Approximate values: calculated results with some random noise added.

[approximate r²SCAN] The migration barrier along [0 0 1] for vacancy-mediated La diffusion on the Sn sublattice in rutile tin dioxide (5- charge state) (remark: The guest and the vacancy have formal charges of one sign, so they may repel, and be kept together only by the definition) is about 3.84 eV.
With approximate HSE06, the metastable transition level ε(1−/0) measured down from the CBM for an Al–Al defect pair (Al(Si)–Al(Si)) in ZrSiO4 (zirconium silicate) (I41/amd) is 5.44 eV.
Based on approximate r²SCAN, the dopant segregation energy (interface minus Si bulk) for substitutional Te on Ge or Si sites at the Ge/Si(110) interface (0.8×10¹⁴ atoms/cm²) is estimated at -0.14 eV.
In the case of a N–Ca defect pair (N(O)–Ca(Y)) in cubic yttrium oxide, the binding energy (neutral defects, isolated defects minus complex) from approximate HSE06 is 1.74 eV.
In the approximate HSE06 description of a Mg–As defect pair (Mg(Si)–As(Si)) in low quartz (silica) (remark: the host may rearrange around As_Si–Mg_Si(+2); the host may rearrange around Mg_Si(+1); a lower state of Mg_Si(+1) may be missing), the binding energy (p-type limit, EF = Ev, isolated defects minus complex) is about 0.55 eV.
The approximate PBE0 value of the binding energy ((Si(B)–Va(B))^{1-} from Si(B)^{0} + Va(B)^{1-}, isolated defects minus complex) for a vacancy–Si defect pair (Va(B)–Si(B)) in hexagonal boron nitride (remark: v_B can rearrange into a lower defect) is about 2.8 eV.
For S on O's site next to interstitial Ga in beta-Ga2O3 (C2/m) (remark: S_O–Ga_i(+3) may not be converged), the approximate HSE06 metastable transition level ε(2+/3+) measured down from the CBM is about 0.30 eV.
What does approximate PBE0 give for the transition level ε(2−/0) measured from the VBM of an O–C defect pair (O(i)–C(Si)) in beta-silicon nitride (remark: C_Si–O_i(0) can rearrange into a lower defect; C_Si–O_i can rearrange into a lower defect)? 3.8 eV.
With approximate r²SCAN, the acceptor ionization energy (1−/0) for a vacancy–N defect pair (Va(C)–N(C)) in 4H-silicon carbide (P63mc) is about 1.9 eV.
